Calculated results with some random noise added

| compound | space group | system | functional | migration barrier within the (0 0 1) plane [eV] |
|---|---|---|---|---|
| Ti | P63/mmc | Al migration by the vacancy mechanism, hcp, on Ti's site, paired with a vacancy of Ti | approximate DFT-r2SCAN | 0.95 |